Properties predicted by machine learning for possibly hypothetical materials (not calculations).

Formula & Symmetry & Method & Width of the hyperbolic region [eV] \\
\hline
Zr2AgAl3 & P-6m2 & ML-r2SCAN meta-GGA & 0.000 \\
trigonal Y3BiS2 & P-3m1, #164 & ML-r2SCAN meta-GGA & 0.006 \\
tetragonal CoAl2Pt & P4/mmm, #123 & ML-r2SCAN meta-GGA & 0.000 \\
orthorhombic Ba2FeGe3 & Fmmm, #69 & ML-r2SCAN meta-GGA & 0.000 \\
tetragonal Ca2RhAl3As4 & I4/mmm, #139 & ML-r2SCAN meta-GGA & 0.137 \\
orthorhombic YMg2Zn & P222_1, #17 & ML-r2SCAN meta-GGA & 0.000 \\
YMg3Ga3 & P63/m & ML-r2SCAN meta-GGA & 0.000 \\
monoclinic Hf3Al2In3Sn3Ge & P2/m, #10 & ML-r2SCAN meta-GGA & 0.000 \\
tetragonal EuScRh & P4/nmm, #129 & ML-r2SCAN meta-GGA & 0.000 \\
Ba2LaRh4Sn3 & Imm2 & ML-r2SCAN meta-GGA & 0.000 \\
monoclinic Tb5Mg5Zn2 & C2/m, #12 & ML-r2SCAN meta-GGA & 0.000 \\
tetragonal MgCoNi2 & P4/mmm, #123 & ML-r2SCAN meta-GGA & 0.000 \\
orthorhombic Sc2Ir3Ge5 & Imm2, #44 & ML-r2SCAN meta-GGA & 0.000 \\
orthorhombic Ba2TiBi2 & Cmc2_1, #36 & ML-r2SCAN+rVV10 & 0.000 \\
tetragonal Mg3Ni2Bi & P4/mmm, #123 & ML-r2SCAN meta-GGA & 0.000 \\
Ca2IrSn3 & P63/mmc & ML-r2SCAN meta-GGA & 0.000 \\